ML-r²SCAN predicts that TiPd4Zn3 in P21/m has an absorptive part of the interband relative permittivity at 0.75 eV of 44.
ML-r2SCAN+rVV10 predicts that Pd3YS4 in P-3, No. 147 has a root mean square (RMS) electron velocity on the Fermi surface of 2.7 ×10⁵ m/s.
ML-r²SCAN gives AuRuAgNbSe4 in P-3m1, No. 164 a wavelength of the reflectance dip of 511 nm.
ML-r²SCAN gives Nd4Ge5S2O20 in P3m1 a volume per atom of 14 Å3/atom.
ML-r²SCAN predicts that Sr7Mg5Tl3Si7Au28 in Cmcm, No. 63 has an elastic tensor component C66 of 26 GPa.
ML-r²SCAN gives Ta9C2N4 in R-3m, No. 166 an absorptive part of the interband relative permittivity at 1 eV of 33.
ML-r²SCAN predicts that RbLi2PbF5 in Pmm2 has a F_vib including zero-point energy at 600 K of -120 meV/atom.
ML-r²SCAN gives GaBaCsAsH3 in P3m1, No. 156 an electron effective mass in the ab plane of 0.25 m0.
ML-r²SCAN predicts that Zn2Pd5 in C2/c, No. 15 has a F_vib including zero-point energy at 100 K of 20 meV/atom.
ML-r2SCAN+U+rVV10 shifted to the HSE06 gap predicts that Gd3Sr2Ra4Br3O9 in P-1, No. 2 has a RI at 589 nm (along c) of 2.0.
ML-r2SCAN+U predicts that ZnCrWO6 in P42nm (at 300 K) has a lattice contribution to the thermal conductivity of 3.5 W/m-K.
ML-r²SCAN predicts that Na2Pb3ZrS6 in C2/m has a frequency of the highest polar LO mode of 304 cm-1.
ML-r2SCAN+rVV10 predicts that Ag2CuAsAu4 in I-42m, No. 121 has a volume per atom of 18 Å3/atom.
ML-r²SCAN gives Al3Ni7Ca2 in P2/m, No. 10 a density of states at the Fermi level of 0.6 per eV per atom.
ML-HSE gives RbCs3I4O16 in Pnma, No. 62 a predicted smallest direct gap of 4.4 eV.
ML-r2SCAN+rVV10 predicts that Ag3Ho2CsTe5 in Cmcm, No. 63 has an energy offset between the first and second valence bands of 0.12 eV.